Within ML-HSEsol, of the electrons alone, at long wavelengths, In2SbP (space group P-4m2) is found to have an optical refractive index of 3.4. Within ML-HSE06, on the structure from r²SCAN+U, of the electrons alone, at long wavelengths, MgVO3 (space group Pnma) is found to have an optical refractive index of 2.4. monoclinic C12H24Cl2CaN6O7 (space group #5) was studied in ML-HSE06, where its optical refractive index equals 1.57. tetragonal AlNb8B7O32 (space group #121) was studied in ML-HSE06, of the electrons alone, at long wavelengths, where its optical refractive index equals 2.2. Within ML-r2SCAN, MgSc2SnO6 (space group R3) is found to have an optical refractive index of 2.0. Within ML-HSE06, monoclinic MgAl2Se2S2 (space group #5) is found to have an optical refractive index of 2.1. Within ML-r²SCAN and r²SCAN+rVV10, orthorhombic Sr2HgAs2 (space group #72) is found to have an optical refractive index of 3.3. orthorhombic Dy4In2TeSeO10 (space group #44) was studied in ML-PBE0, of the electrons alone, at long wavelengths, where its optical refractive index equals 2.1. Within ML-r²SCAN and r²SCAN+rVV10, WMo2Te6 (space group P3m1) is found to have an optical refractive index of 3.9. Within ML-r2SCAN, orthorhombic Ba3Zn2O5 (space group #60) is found to have an optical refractive index of 2.0. CaZnCdHgS4 (space group P-1) was studied in ML-HSE06, where its optical refractive index equals 2.3. Within ML-HSE06, Sr4OS3 (space group Pmm2) is found to have an optical refractive index of 2.0.